BaCs2Se2 [Cmmm] by ML-HSE06 → predicted band gap 2.56 eV
O8P3Si2 [Pc] by ML-HSE06 → predicted band gap 2.57 eV
ordered Na2PdTe0.25S1.75 [P1] by ML-HSEsol → predicted band gap 1.77 eV
KNaPa2S5 [I4/mcm] by ML-HSE06 → predicted band gap 0.44 eV
AgO13ScSe3Sr4Zn [Pm] by ML-G0W0 with spin-orbit coupling → predicted band gap 4.69 eV
AgAl3Mg2Ta6 [Pmm2] by ML-HSE06 → predicted band gap 0.00 eV
Nb2O9Ra3Ti [C2/m] by ML-HSE06 → predicted band gap 0.00 eV
Ag23CuNb8O32 [Cm] by ML-HSE06 → predicted band gap 1.69 eV
Cu6GePdS8 [P6_3mc] by ML-HSE06 → predicted band gap 0.00 eV
ScMoO4Cl [C2/m] by ML-GW (G0W0@r2SCAN) → predicted band gap 5.30 eV
MnP2Sn [I-42d] by ML-G0W0 with spin-orbit coupling → predicted band gap 1.58 eV
K2Mg5MnNaSb5 [P3m1] by ML-G0W0 with spin-orbit coupling → predicted band gap 1.53 eV
C12H10BrNO [P-1] by ML-HSE06 → predicted band gap 3.67 eV
Ba3O7OsSn [I4mm] by ML-HSE06 → predicted band gap 0.37 eV
NaLi3Hg2O4 [Pm] by ML-HSE06 → predicted band gap 3.16 eV
FeIn2Ni2Sn2Ti7 [P3m1] by ML-HSE06 → predicted band gap 0.00 eV
CaFeO10Se4 [P4/ncc] by ML-HSE06 → predicted band gap 3.33 eV
Th3Cu3Bi4 [I-43d] by ML-GW (G0W0@r2SCAN) → predicted band gap 0.53 eV
K3SbSeS3 [Cmc21] by ML-HSE06 → predicted band gap 2.99 eV
Ga12InN24Sc11 [Pm] by ML-HSE06 → predicted band gap 3.41 eV
F6MgNi [P-1] by ML-HSE06 → predicted band gap 3.64 eV
SeTeW [C2/m] by ML-HSE06 with spin-orbit coupling → predicted band gap 0.08 eV
Ag2F13GaHf2 [Pc] by ML-HSE06 → predicted band gap 4.94 eV
Cu3GeO4 [C2/m] by ML-HSE06 → predicted band gap 2.36 eV